A fitted model's guesses for known or invented materials (not first-principles results).

ML-r²SCAN run on MgCu2 on AlN(0001) finished: interfacial energy γ = 1.7 J m⁻²
ML-r2SCAN+U run on double perovskite Sr2CrOsO6 in #148, (14-50)-oriented surface, from the bulk band edges finished: ionisation energy = 5.0 eV
ML-r²SCAN run on amorphous Y32Zr38Ti30 (remark: a learned potential made the glass) finished: formation energy per atom (E_form) = 0.2 eV atom⁻¹
ML-HSE06 run on amorphous Sb92La8 oxide (remark: a learned potential made the glass) finished: estimated band gap (tail states included) = 3.5 eV
ML-r2SCAN+rVV10 run on amorphous Bi-Ge-As (35 at.% Ge and 14 at.% As, balance Bi) (remark: a learned potential made the glass) finished: Young modulus = 35 GPa
ML-r2SCAN+U run on Ca2MnTaO6 in #2 finished: bulk modulus B0 = 165 GPa
an ML model of a learned potential run on amorphous As-Se-S-Sb (29 at.% Se, 4 at.% S and 3 at.% Sb, balance As) finished: volumetric mass density = 4.4 g/cm³
ML-r²SCAN run on MoNi5Pt6 in Cmmm finished: formation energy per atom = -0.2 eV atom⁻¹